## a-Al₂O₃ covered by In₃Cu
ML-DFT (r2SCAN) results
remark: a learned potential made the glass; this method failed a lab check
effective work function: 4.0 eV

## crystalline Mo3Pd on amorphous ZrO2 with 4.5 O/nm² between them
ML-DFT (r2SCAN) results
remark: a learned potential made the glass; this method failed a lab check
effective work function: 4.4 eV

## CrHf on amorphous HfO2
ML-DFT (r2SCAN) results
remark: a learned potential made the glass; this method failed a lab check
effective work function: 3.5 eV

## a-HfSiO₄ covered by largely disordered Y₃Ti
ML-DFT (r2SCAN) results
remark: a learned potential made the glass; this method failed a lab check
effective work function: 3.6 eV